Estimated by a model fitted to DFT

{"formula": "Pm-3m SrMg(110) on P63/mmc Ru2B3(10-10)", "xc": "ML-r2SCAN+rVV10", "interface separation energy [J m-2]": 2.62}
{"formula": "cubic Na₃OCl(110) with a tungsten(110) (Im3̄m) overlayer", "xc": "ML-r2SCAN+rVV10", "remark": "this method failed a lab check: work of separation", "interface separation energy [J m-2]": 0.47}
{"formula": "indium monoselenide (0001) (P6₃/mmc) with a hexagonal Hf₅Ge₃(0001) overlayer", "xc": "ML-r2SCAN+rVV10", "remark": "this method failed a lab check: work of separation", "interface separation energy [J m-2]": 2.09}
{"formula": "cubic LiGa(111) with a tetragonal MnIr(112) overlayer", "xc": "ML-r2SCAN+rVV10", "interface separation energy [J m-2]": 2.73}
{"formula": "cubic copper(100) with an orthorhombic YGe(010) overlayer", "xc": "ML-r2SCAN+rVV10", "interface separation energy [J m-2]": 2.55}
{"formula": "orthorhombic Pb₂OClF(010) with a cubic copper(100) overlayer", "xc": "ML-r2SCAN+rVV10", "remark": "this method failed a lab check: work of separation", "interface separation energy [J m-2]": 0.62}
{"formula": "rhombohedral trinickel diselenide (101̄1) with a rhombohedral PdCoO₂(011̄5) overlayer", "xc": "ML-r2SCAN+rVV10", "interface separation energy [J m-2]": 1.69}
{"formula": "P42/n Zr3Si(110) on P63mc GaN(11-20)", "xc": "ML-r2SCAN+rVV10", "remark": "this method failed a lab check: work of separation", "interface separation energy [J m-2]": 3.51}
{"formula": "P-3m1 TiSe2(0001) on Fm-3m Rb2S(111)", "xc": "ML-r2SCAN+rVV10", "remark": "this method failed a lab check: work of separation", "interface separation energy [J m-2]": 0.29}
{"formula": "cubic lithium bromide (110) with a tetragonal Gd₂BiO₂(103) overlayer", "xc": "ML-r2SCAN+rVV10", "remark": "this method failed a lab check: work of separation", "interface separation energy [J m-2]": 0.57}
{"formula": "tetragonal tetrapalladium sulfide (100) with a tetragonal tin(100) overlayer", "xc": "ML-r2SCAN+rVV10", "interface separation energy [J m-2]": 2.82}
{"formula": "Fm-3m Ni(100) on P213 RhSi(100)", "xc": "ML-r2SCAN+rVV10", "interface separation energy [J m-2]": 4.6}
{"formula": "cubic sodium oxide (111) with a hexagonal tungsten disulfide (0001) overlayer", "xc": "ML-r2SCAN+rVV10", "interface separation energy [J m-2]": 0.35}
{"formula": "cubic cobalt(II,III) oxide (100) with a tetragonal lead titanate (100) overlayer", "xc": "ML-r2SCAN+rVV10", "interface separation energy [J m-2]": 2.45}
{"formula": "cubic potassium chloride (110) with a cubic calcium telluride (100) overlayer", "xc": "ML-r2SCAN+rVV10", "interface separation energy [J m-2]": 0.34}
{"formula": "Si-terminated titanium silicon carbide (0001) covered by tantalum(110)", "xc": "ML-r2SCAN+rVV10", "remark": "this method has passed no lab check, and failed one on pairs that react", "work of interfacial separation per unit area [J m-2]": 4.98}